the InGaAs (In fraction 0.5625)/AlAs heterojunction grown on InP(001) was studied in ML-HSE06 with spin–orbit coupling (remark: this method failed a lab check), where its E_v(In₀.₅₆₂₅Ga₀.₄₃₇₅As) - E_v(AlAs) equals 0.41 eV.

MoMgPb₂O₆ (P1̄, triclinic) (at 300 kelvin) was studied in ML-r2SCAN, where its lattice thermal conductivity κ_l in the absence of isotopic disorder equals 1.07 W m-1 K-1.

Within ML-r2SCAN, the YSe/CdS (101̄0) metal-semiconductor junction is found to have an interfacial energy per unit area (γ_int) of -1.37 J m⁻².

Within ML-r²SCAN+rVV10 with HSE06 band edges, the PbBrF (001) (P4/nmm)/GdInO₃ (112̄0) (P6₃cm) heterojunction (remark: 4f levels left out) is found to have an E_v(PbBrF) - E_v(GdInO₃) of -0.51 eV.

AuThSi (P6̄m2, hexagonal) was studied in ML-r2SCAN, where its G equals 61 GPa.

SrPr2CuO5 (I41/a) was studied in ML-r²SCAN+U (remark: 4f levels left out), where its predicted band gap E_g equals 1.93 eV.

monolayer MoS2 on Zr(0001) was studied in ML-r²SCAN+rVV10 with HSE06 band edges (remark: this method failed a lab check), where its φ_Bn equals 0.80 eV.

Within ML-r²SCAN+rVV10 with HSE06 band edges, 1L-PdS₂/Mo (111) (remark: this method failed a lab check) is found to have a φ_Bn of 1.27 eV.

Within ML-r2SCAN, the (0001) surface of SrSiTeO6 (P312) (from the bulk band edges) is found to have a VBM depth below vacuum of 4.43 eV.

Within ML-r²SCAN+rVV10, GaF₃ (011̄2) (R3̄c) on BaMg₂Bi₂ (101̄1) (P3̄m1) (remark: this method failed a lab check) is found to have an interface separation energy of 0.88 J m⁻².

the MgGa₂/β-Ga₂O₃ (001) metal-semiconductor junction was studied in ML-r²SCAN with HSE06 band edges (remark: this method failed a lab check), where its φ_Bn equals 0.09 eV.

Within ML-r²SCAN+rVV10, dilute fluorine on a lattice site in Zn (zinc metal) (P6₃/mmc, hexagonal) is found to have a solution energy referenced to the solute's elemental chemical potential of 0.07 eV.